Properties predicted by machine learning (not first-principles results)

Task: estimate the ML-DFT-HSE06 result for monoclinic Cs2GeO3 (P2_1/c, monoclinic).
Answer: clamped-ion dielectric permittivity ε(∞) 2.76

Task: estimate the ML-DFT-r2SCAN result for a (110) slab of cubic ZrBe2 (I-43m, cubic).
Answer: surface formation energy 2.19 J m⁻²

Q: What does ML-HSE06 + spin-orbit coupling give for monoclinic Li2HgSnTeSe3 (Cm, monoclinic)?
A: The effective mass of holes is 0.61 m₀.

Q: What does ML-DFT-r2SCAN give for a (021) slab of orthorhombic Ta3As (Pmmn, orthorhombic)?
A: The surface formation energy is 2.04 J m⁻².

Task: estimate the ML-DFT-r2SCAN result for orthorhombic Mg3GeO5 (Cmcm, orthorhombic).
Answer: ΔH_f -2.54 eV atom⁻¹

Q: What does ML-DFT-PBEsol give for rhombohedral Sr4MgIn3 (R-3m, rhombohedral)?
A: The ρ(300 K) is 36.0 μΩ·cm.

Q: What does ML-r²SCAN+rVV10 give for triclinic C10H8Cl2CdO2 (P1, triclinic)?
A: The electron effective mass is 4.5 m₀.

Q: What does ML-DFT-r2SCAN give for HgSbAs (C2/m)?
A: The shear modulus is 11.8 GPa.

Q: What does ML-r²SCAN+rVV10 give for Fm-3m KCl(100) on Fd-3m C(111) (remark: this method failed a lab check)?
A: The work per unit area to separate the interface into two free surfaces is 0.54 J m⁻².

Task: estimate the ML-DFT-r2SCAN result for YGa2/CdS(10-10).
Answer: interfacial energy -0.65 J m⁻²

Task: estimate the ML-r²SCAN on a learned potential's paths result for Cu vacancy diffusion in rhombohedral Sr3Cu2O4 (R-3m, rhombohedral) (ion charge: 2, path: the easiest).
Answer: activation barrier for hopping 1.51 eV

Q: What does ML-r²SCAN+rVV10 give for amorphous Si37S25Te38 (remark: a learned potential made the glass)?
A: The Young's modulus (Y) is 17.4 GPa.

Task: estimate the ML-r²SCAN+U result for rhombohedral CoCrO2 (R3c, rhombohedral).
Answer: effective mass of holes 3.6 m₀

Q: What does ML-r²SCAN+rVV10 with HSE06 band edges give for CuZn(110)/monolayer WSi2N4 (remark: this method failed a lab check)?
A: The Φ_Bn is 1.49 eV.

Q: What does ML-r²SCAN+rVV10 give for Td-WTe2/monolayer GaS?
A: The unrelaxed interfacial cleavage energy is 0.24 J m⁻².

Q: What does ML-DFT-r2SCAN give for VZnAl (I4/mmm)?
A: The unscreened plasma frequency is 3.66 eV.

Q: What does ML-r²SCAN+rVV10 give for the Pb(001)–LaScO3(001) interface (remark: this method failed a lab check)?
A: The reversible work per unit area to separate the interface into two free surfaces is 0.53 J m⁻².

Task: estimate the ML-r²SCAN+rVV10 with HSE06 band edges result for hexagonal AlN(0001)A/α-SeO2(100).
Answer: valence band offset E_v(film) − E_v(substrate) -0.21 eV

Q: What does ML-DFT-PBEsol give for NH4Al3F9 (Amm2)?
A: The ΔH_f is -2.62 eV atom⁻¹.

Task: estimate the ML-r²SCAN+rVV10 result for C10H11BrO2 (P-1).
Answer: predicted band gap 3.47 eV

Q: What does ML-r²SCAN with HSE06 band edges give for Nb3Ga/Ga2AsP(110) (remark: this method failed a lab check)?
A: The Φ_Bn is 0.94 eV.

Q: What does ML-r²SCAN with HSE06 band edges give for NbGa3 on InP(001) (remark: this method failed a lab check)?
A: The Φ_Bn is 0.31 eV.

Q: What does ML-DFT-HSE06 give for tetragonal Pa2NbB3O12 (I4_1/amd, tetragonal)?
A: The predicted band gap is 4.28 eV.

Task: estimate the ML-r²SCAN+rVV10 with HSE06 band edges result for a substitutional P impurity at the S site in triclinic Nb2S9 (P-1, triclinic) (optimal growth conditions for forming the defect) (remark: further charges may be stable).
Answer: formation energy ΔE_f with the Fermi level at the center of the bandgap 1.17 eV